ML-r2SCAN+rVV10 with HSE06 band edges gives monolayer GeS supported on NbSe₂ (remark: this method failed a lab check) an n-type SBH of 2.14 eV.

ML-r2SCAN+rVV10 with HSE06 band edges predicts that monolayer h-BN supported on Pd(110) (remark: this method failed a lab check) has an n-type SBH of 2.69 eV.

ML-r2SCAN+rVV10 with HSE06 band edges predicts that monolayer MoSi2N4 on NbN(100) (remark: this method failed a lab check) has an n-type SBH of -0.15 eV.

ML-r2SCAN+rVV10 with HSE06 band edges gives monolayer PtSe₂ supported on TiN(110) (remark: this method failed a lab check) an n-type SBH of 0.80 eV.

ML-r2SCAN+rVV10 with HSE06 band edges predicts that monolayer InSe supported on Bi(01-12) (remark: this method failed a lab check) has an n-type SBH of 0.22 eV.

ML-r2SCAN+rVV10 with HSE06 band edges gives monolayer MoS₂ supported on Pt(110) (remark: this method failed a lab check) an n-type SBH of 0.89 eV.

ML-r2SCAN+rVV10 with HSE06 band edges predicts that monolayer ZrSe₂ supported on Fe(110) (remark: this method failed a lab check) has an n-type SBH of 0.31 eV.

ML-r2SCAN+rVV10 with HSE06 band edges predicts that monolayer InSe supported on Tl(0001) (remark: this method failed a lab check) has an n-type SBH of 0.04 eV.